Cs2Ba(O2)2 (space group I-42d) by ML-r2SCAN meta-GGA → electron effective mass 1.6 electron masses
amorphous Bi2O3-ZnO-SnO2 (molar ratio 27.4:38.2:34.4) by ML-r2SCAN+rVV10 (remark: a learned potential made the glass) → density 7.4 g/cm³